Estimates for ideal, clean interfaces

surrogate r²SCAN+rVV10 gives Fm-3m Al(100) on Pm-3m HfRu(100) an interfacial work of separation of 5.11 J/m².